Properties predicted by machine learning for materials that may not exist

| Crystal | Theory | Unrelaxed work of adhesion [J/m2] |
|---|---|---|
| Ru (0001)/1L-WSSe (S side down) contact | ML-r²SCAN+rVV10 | 1.5 |
| TiSe2/1L-GaTe contact | ML-r²SCAN+rVV10 | 0.2 |
| Tl (0001)/1L-HfSe2 contact | ML-r²SCAN+rVV10 | 0.5 |
| Nb2CS2/1L-SnO contact | ML-r²SCAN+rVV10 | 0.3 |
| Ti3C2Cl2/1L-MoTe2 contact | ML-r²SCAN+rVV10 | 0.3 |
| NiTe2/1L-MoS2 contact | ML-r²SCAN+rVV10 | 0.3 |
| Ti2CCl2/1L-GaSe contact | ML-r²SCAN+rVV10 | 0.2 |
| Au (100)/1L-BiOCl contact | ML-r²SCAN+rVV10 | 0.4 |
| monolayer MoSSe (S side down) on V(110) | ML-r²SCAN+rVV10 | 2.5 |
| Nb2CS2/1L-BiOBr contact | ML-r²SCAN+rVV10 | 0.2 |
| Ta2Se/1L-MoSe2 contact | ML-r²SCAN+rVV10 | 0.3 |
| monolayer HfS2 on Pt3Sn(111) | ML-r²SCAN+rVV10 | 0.8 |
| TaSe2/1L-PbI2 contact | ML-r²SCAN+rVV10 | 0.2 |
| monolayer α-In2Se3 (octahedral In down) on IrTe2 | ML-r²SCAN+rVV10 | 0.3 |
| monolayer BiOCl on WSi2(110) | ML-r²SCAN+rVV10 | 0.5 |
| Hf (0001)/1L-WSe2 contact | ML-r²SCAN+rVV10 | 1.7 |